Estimates for ideal, clean interfaces

Formula & Method & Remark & Result \\
\hline
MoC(11$\bar{2}$0)/NbAs(001) & estimated r²SCAN+rVV10 & - & work of interfacial separation 4.62 J/m^2 \\
Sn(100) deposited on Sr-terminated SrMoO$_3$(001) (cubic perovskite type) & estimated r²SCAN+rVV10 & this method has passed no lab check, and failed one on pairs that react & work of separation (WoS) 0.99 J/m^2 \\
TaSi$_2$(10$\bar{1}$1)/SnSe(100) [Pnma] & estimated r²SCAN+rVV10 & this method failed a lab check: work of separation & work of interfacial separation 1.14 J/m^2 \\
Fm-3m Pd(100) on I4/m Ti5Te4(110) & estimated r²SCAN+rVV10 & - & work of interfacial separation 2.48 J/m^2 \\
hexagonal MoTe$_2$(0001)/Ba$_2$In$_2$O$_5$(100) & estimated r²SCAN+rVV10 & - & work of interfacial separation 0.44 J/m^2 \\
tetragonal BaTiO$_3$(110)/GdScO$_3$(001) & estimated r²SCAN+rVV10 & - & work of interfacial separation 2.85 J/m^2 \\
TmTl(111)/MgI$_2$(0001) & estimated r²SCAN+rVV10 & this method failed a lab check: work of separation & work of interfacial separation 0.53 J/m^2 \\
Pd$_3$S(001)/Au(110) & estimated r²SCAN+rVV10 & - & work of interfacial separation 2.66 J/m^2 \\
Ni$_2$In$_3$(0001)/SiC(110) [F$\bar{4}$3m] & estimated r²SCAN+rVV10 & this method failed a lab check: work of separation & work of interfacial separation 1.9 J/m^2 \\
Hf$_2$Si(001)/LiGa(100) & estimated r²SCAN+rVV10 & - & work of interfacial separation 2.89 J/m^2 \\
Pt$_3$Sn(111) deposited on LiTaO$_3$(11$\bar{2}$0) (lithium niobate type) & estimated r²SCAN+rVV10 & this method failed a lab check: a work of adhesion's change between two substrates & work of separation (WoS) 1.1 J/m^2 \\
I4/mmm Pt2Si(101) on C2/m Ta2Te3(20-1) & estimated r²SCAN+rVV10 & - & work of interfacial separation 0.94 J/m^2 \\